- TcAg6In (#66): ML-r²SCAN C66 37 GPa
- Ta4PdY3 (#12): ML-r²SCAN C66 43 GPa